RbPrSe4 (space group P4/nbm) | ML-HSE06 | optical dielectric constant: 5.99
KLiSr$_2$Ge$_4$Te (space group P$\bar{4}$2m) | ML-r²SCAN | r2SCAN electronic dielectric constant: 8.1
ordered CdS$_{0.8}$Se$_{0.2}$ (space group P3m1) | ML-r²SCAN | r2SCAN electronic dielectric constant: 5.59
ordered AgGaTe$_{1.5}$Se$_{0.5}$ (space group C2) | ML-HSE06 | optical dielectric constant: 8.4
RbNdS$_2$ (space group R$\bar{3}$m) | ML-r²SCAN | r2SCAN electronic dielectric constant: 4.53
La$_3$AsO$_6$ (space group Cmce) | ML-HSE06 | optical dielectric constant: 3.90
Mg$_2$MnO$_2$(AlO$_3$) (space group Pbam) | ML-r2SCAN+U and HSE06 | optical dielectric constant: 3.53
Sn$_2$Be$_3$Si$_5$N$_{10}$ (space group I$\bar{4}$) | ML-r²SCAN | r2SCAN electronic dielectric constant: 5.40
ordered Mg$_{0.5}$Cd$_{0.5}$GeP$_2$ (space group I$\bar{4}$) | ML-r²SCAN | r2SCAN electronic dielectric constant: 9.5
MnGe2PbSO10 (space group P-3) | ML-r2SCAN and HSE06 | optical dielectric constant: 3.68
bismuth vanadate (BiVO$_4$) (space group I4$_1$/amd) | ML-r2SCANh | optical dielectric constant: 5.07
Ba$_2$Zn(PO$_4$)$_2$ (space group P$\bar{3}$m1) | ML-r²SCAN | r2SCAN electronic dielectric constant: 3.00
CsLa$_2$AgSe$_4$ (space group Cmcm) | ML-r²SCAN | optical dielectric constant: 6.00
BaLa2SiO3N2 (space group I4cm) | ML-r²SCAN | r2SCAN electronic dielectric constant: 5.22
GdNb3GeO11 (space group C2221) | ML-HSE06 | optical dielectric constant: 4.64
ordered Mg$_{0.6}$Cd$_{0.4}$Se$_{0.5}$S$_{0.5}$ (space group P2$_1$/c) | ML-r²SCAN | r2SCAN electronic dielectric constant: 4.86
CsSc(CO$_3$)$_2$ (space group C2/c) | ML-r²SCAN | r2SCAN electronic dielectric constant: 2.87
NaMoSeS (space group P$\bar{1}$) | ML-r²SCAN | r2SCAN electronic dielectric constant: 10.7
AcPbNbO$_6$ (space group P2/m) | ML-PBE0 | optical dielectric constant: 4.33
ZnPdScF$_7$ (space group C222$_1$) | ML-HSE06 | optical dielectric constant: 2.50
Ba$_2$FeTeO$_6$ (space group C2/m) | ML-HSE06 | optical dielectric constant: 3.94
In$_{21}$Cu$_7$As$_{16}$Se$_{17}$ (space group C2/c) | ML-HSE06 | optical dielectric constant: 9.8
ordered Ca$_{0.5}$Sr$_{0.5}$O (space group R$\bar{3}$m) | ML-HSE06 | optical dielectric constant: 3.34
Rb$_2$AgVS$_4$ (space group Fddd) | ML-HSE06 | optical dielectric constant: 4.05